# A fitted model's guesses (not first-principles results)

compound  space group  case  theory  remark  result
tetragonal Al₂Fe₄V  No. 123  -  ML-r2SCAN  -  rms band velocity at the Fermi level 2.95 ×10⁵ m/s
rhombohedral MgTe₂Zn  No. 160  Vac_{Te}, under the most favorable growth conditions for the defect  ML-r²SCAN+rVV10 with HSE06 band edges  further charges may be stable  energy of formation for net charge 0 with the electron chemical potential at the VBM 2.43 eV